| formula | space group | system | functional | remark | result |
|---|---|---|---|---|---|
| calcium azide | #70 | Cl dopant on a N site | ML-r2SCAN with HSE06 band edges | further charges may be stable | (0/−1) charge transition level below the CBM 1.64 eV |
| LiMg2Zn14Pt29Rh21 | #63 | - | ML-r²SCAN | - | D(E_F) with spin-orbit interaction 0.73 per eV per atom |
| LiBe4SbO7 | #186 | - | ML-r²SCAN | - | hole effective mass m_h* in the (001) plane 3.4 m_e |
| La2NiW3Ga4 | #115 | - | ML-r²SCAN | - | reflectance at a wavelength of 450 nm 54.1 % |
| sodium yttrium sulfide | #166 | - | ML-r2SCAN shifted to the HSE06 gap | - | Abbe number 16.3 |
| Rh5IrPd2 | I4/mmm | - | ML-r²SCAN | - | reflectance at a wavelength of 550 nm 80.0 % |
| CoGe8Sb3P4 | #6 | - | ML-r²SCAN | - | formation energy with SOC 0.01 eV per atom |
| Sr4CaYCu4Ga2Se14 | #5 | - | ML-r²SCAN | - | longitudinal wave velocity 3.76 km s⁻¹ |
| Lu3Ag5Ir2Os6Pd | #63 | - | ML-r²SCAN | - | mass density 15.5 g/cc |
| ErSi on 3C-SiC(110) | - | - | ML-r2SCAN with HSE06 band edges | this method failed a lab check; 4f levels left out | Φ_Bp 1.50 eV |
| LiScMo2O8 | #119 | - | ML-r²SCAN | - | electron effective mass along [001] 1.22 m_e |
| Sr2MgN2 | Cmc21 | - | ML-r2SCAN+rVV10 | - | shear wave velocity 3.07 km s⁻¹ |
| Mn3Ir | #221 | - | ML-r²SCAN | - | ratio of bulk modulus to shear modulus 1.56 |
| Ba7Sr7Al7BiPdPt7 | #187 | - | ML-r2SCAN+rVV10 | - | figure of merit ρ_0λ 41.4 ×10⁻¹⁶ Ω m² |
| MnGaF5 | #71 | - | ML-r2SCAN+U | - | estimated direct-gap volume deformation potential a_V 0.97 eV |
| Sr3TaBe3As3SeO3 | #2 | - | ML-r2SCAN+rVV10 shifted to the HSE06 gap | - | Δn at 589 nm 0.78 |
| V2CrNi6Pt8 | #225 | - | ML-r²SCAN | - | imaginary permittivity ε″ at 633 nm 33.7 |
| Sc10Ge3Ir3O2 | P63/mcm | - | ML-r²SCAN | - | average interband contribution to Im(ε) in the 800–2500 nm range 29.2 |
| Rb2NaGdCl6 | #225 | - | ML-r²SCAN | - | saturation magnetisation μ_0M_s 0.286 T |
| MnNbZn2Fe2C | #146 | - | ML-r²SCAN | - | magnetic moment per atom 0.181 μB/atom |
| Hf3Cu2Zn3 | #71 | - | ML-r²SCAN | - | Fermi-surface rms average of v_F 3.63 ×10⁵ m/s |
| Ni2IrGa3 | #123 | - | ML-r²SCAN | - | Fermi-level density of states 0.346 per eV per atom |
| K2HgZr2O6 | #12 | - | ML-r2SCAN + SOC | - | CB spin splitting 0.0 meV |
| Nb6GaBi | #200 | - | ML-r²SCAN | - | luminous transmittance of a 10 nm thick film 16.9 % |
| Fe5Pt4Zn4 | #87 | - | ML-r²SCAN | - | ε″ (interband, 0.5 eV) 82 |
| Cr2Ni3Rh4 | C2/m | - | ML-r²SCAN | - | figure of merit ρ_0λ 10.3 ×10⁻¹⁶ Ω m² |
| HfCuTi4 | #123 | - | ML-r²SCAN | - | minimum unscreened ħω_p over polarizations 2.65 eV |
| Ti2MnSi3 | #194 | - | ML-r²SCAN | - | stiffness matrix element C44 112.1 GPa |
| Rb2Se3 | #36 | - | ML-r2SCAN+rVV10 and r2SCAN | - | electron-polaron mass m_pol 0.67 m_e |
| Fe4AlTe | #119 | - | ML-r²SCAN | - | saturation magnetisation μ_0M_s 1.289 T |
| Zr8Sc4Mn3P3C6 | #187 | - | ML-r²SCAN | - | stiffness matrix element C33 245 GPa |
| Sn3H7O8Tm | #2 | - | ML-r2SCAN+rVV10 shifted to the HSE06 gap | 4f levels left out | estimated absorption threshold measured from the band-gap energy 0.205 eV |